ML estimates for materials that may not exist:

Crystal; Space group; Functional; Remark; Result
Tc impurity in Cu at T = 550 K; -; ML-DFT-r2SCAN; -; free energy of grain boundary segregation -0.30 eV
orthorhombic intermetallic LaNi3Cu(010); Imma; ML-RPBE; -; Ead of O using RPBE -1.23 eV
AgCoAl2; Fm-3m; ML-DFT-r2SCAN; -; electrical resistivity at 300 K 8.8 μΩ-cm
I4/mmm Sr3Ti2O7(001) on I-42d CuGaS2(101); -; ML-r2SCAN+rVV10; this method failed a lab check; W_sep 0.67 J/m²